ML estimates for materials that may not exist:

With ML-r2SCAN meta-GGA, we obtain for the (118) surface of tetragonal AlAu4Mg3 (P4/mmm) a workfunction of 4.18 eV.